Estimates, from a fitted model

# ML-estimated thermal conductivity [W/(m K)]; ML-estimated atomic volume Ω [Å^3]
ScGeTe3: 1.54 29.9
GaMg3Sb3: 2.25 28.0
Zr1.12Sb0.675P0.225Ir0.98: 5.7 19.15
LaCSeO: 3.33 19.84
LiIn2TlSe4 (I-42d): 0.77 27.1
Si3KAg4: 27.1 20.0
Al3La4N7: 3.75 14.39
MnSe3Ta: 2.76 21.1
ClGaO: 6.4 18.45
CaFe1.97Cr0.03O4: 4.90 10.81
InZn2BaSb3: 1.13 28.8
Te3ClSe4: 0.84 28.5
PrCsSe2: 1.55 34.5
Ni5K2N4: 11.2 15.35
Ag3SiP7: 1.60 19.04
SbSeCl2O: 0.87 25.3